Estimates, from a fitted model

Columns: ML-estimated ionization potential [eV]; ML-estimated coefficient of thermal conductivity [W/(m K)]; ML-estimated bulk modulus [GPa]; ML-estimated volume per atom [Å³]; ML-estimated band gap energy [electronvolts]
GeSe4Te: 5.66 0.83 25.4 27.0 1.3
C4HgN4O4Zn: 7.88 1.86 21.1 14.84 4.1
Ta0.02Zr0.98N1.33: 3.74 5.6 218 10.94 1.6
Na4Se5Si2: 5.52 1.10 26.7 24.9 2.9
Cu1.73Li0.27SnS3: 5.45 1.75 62 20.1 1.0